Machine-learning estimates, not calculations

[surrogate HSE06] HfSiO4 in I41/amd, Zn occupying one Hf site paired with the Re_Si substitutional defect at nearest-neighbour distance: binding energy (positive if they attract) (Re_Si(+1) + Zn_Hf(-2) → Re_Si–Zn_Hf(-1)) = 1.18 eV